ML estimates for possibly hypothetical materials (not calculations).

* TlZn2AgH6Br6 (space group C222): ML-r²SCAN shifted to the HSE06 gap refractive index n (λ = 589 nm) 1.88
* Ba2Ag5BiSe6 (space group C2/m): ML-r²SCAN shifted to the HSE06 gap with spin–orbit coupling refractive index n (λ = 589 nm) 3.75
* FeSbS2I (space group P1): ML-r²SCAN+U+rVV10 shifted to the HSE06 gap refractive index n (λ = 589 nm) 3.36
* Fr2TlIrF6 (space group Fm-3m): ML-r²SCAN shifted to the HSE06 gap refractive index n (λ = 589 nm) 1.76
* CuSrRhH6 (space group F-43m): ML-r²SCAN shifted to the HSE06 gap refractive index n (λ = 589 nm) 2.78
* C13H13F3O3Se (space group Cc): ML-r²SCAN+rVV10 shifted to the HSE06 gap refractive index n (λ = 589 nm) 1.75
* C10H8N2O2 (space group C2/c): ML-r²SCAN+rVV10 shifted to the HSE06 gap refractive index n (λ = 589 nm) 1.92
* CsAgCeCl6 (space group P-31c): ML-r²SCAN+rVV10 shifted to the HSE06 gap refractive index n (λ = 589 nm) 1.95
* YLu2Ag15Te12 (space group C2/m): ML-r²SCAN+rVV10 shifted to the HSE06 gap refractive index n (λ = 589 nm) 3.98
* Cs2CeAc2Se6 (space group C2/m): ML-r²SCAN+rVV10 shifted to the HSE06 gap refractive index n (λ = 589 nm) 2.42
* CrTeO3F2 (space group P21/m): ML-r²SCAN+rVV10 shifted to the HSE06 gap refractive index n (λ = 589 nm) 2.02
* Rb5V2SeO3F13 (space group P3m1): ML-r²SCAN shifted to the HSE06 gap refractive index n (λ = 589 nm) 1.59
* Ga4Hf3Ge2O16 (space group C2/m): ML-r²SCAN shifted to the HSE06 gap refractive index n (λ = 589 nm) 1.92
* AgH20C18N12Cl4 (space group P-1): ML-r²SCAN+rVV10 shifted to the HSE06 gap refractive index n (λ = 589 nm) 1.85
* BrZr4N10H10Cl2 (space group P-1): ML-r²SCAN+rVV10 shifted to the HSE06 gap refractive index n (λ = 589 nm) 2.13
* Sc2HfO5 (space group P21/c): ML-r²SCAN shifted to the HSE06 gap refractive index n (λ = 589 nm) 2.06
* CaSn2O5 (space group C2/c): ML-r²SCAN shifted to the HSE06 gap refractive index n (λ = 589 nm) 1.91
* SrSb2O6 (space group P-31m): ML-r²SCAN shifted to the HSE06 gap refractive index n (λ = 589 nm) 1.80
* La2SnO5 (space group I4/m): ML-r²SCAN+U shifted to the HSE06 gap refractive index n (λ = 589 nm) 2.02
* SnGe2Te12Pb9 (space group P-1): ML-r²SCAN shifted to the HSE06 gap with spin–orbit coupling refractive index n (λ = 589 nm) 4.69
* Sn2Bi5Pb3F25 (space group P3m1): ML-r²SCAN shifted to the HSE06 gap refractive index n (λ = 589 nm) 1.86
* Cs3TcCl7 (space group P21/m): ML-r²SCAN+U shifted to the HSE06 gap refractive index n (λ = 589 nm) 1.83
* Ba6CdCuSi2SbP7 (space group P-1): ML-r²SCAN shifted to the HSE06 gap refractive index n (λ = 589 nm) 3.56
* Mn3O2F4 (space group P-3): ML-r²SCAN+U shifted to the HSE06 gap refractive index n (λ = 589 nm) 2.44
* CsLaSO4 (space group Cmcm): ML-r²SCAN shifted to the HSE06 gap refractive index n (λ = 589 nm) 1.80
* Mg9Co2O14F12 (space group C2/m): ML-r²SCAN+U shifted to the HSE06 gap refractive index n (λ = 589 nm) 1.76
* KAcMgBr6 (space group Cmmm): ML-r²SCAN+rVV10 shifted to the HSE06 gap refractive index n (λ = 589 nm) 1.78
* ordered Mg0.5Zn0.5BeGe2As4 (space group I-4): ML-r²SCAN shifted to the HSE06 gap refractive index n (λ = 589 nm) 4.15
* C15H19CoO (space group P-1): ML-r²SCAN+rVV10 shifted to the HSE06 gap refractive index n (λ = 589 nm) 1.82
* K6Ti5Al3O16 (space group P-1): ML-r²SCAN shifted to the HSE06 gap refractive index n (λ = 589 nm) 1.80
* Dy6HfTe6P2O10 (space group P21): ML-r²SCAN shifted to the HSE06 gap refractive index n (λ = 589 nm) 3.02
* ThV2O7 (space group P21/m): ML-r²SCAN+U shifted to the HSE06 gap refractive index n (λ = 589 nm) 2.06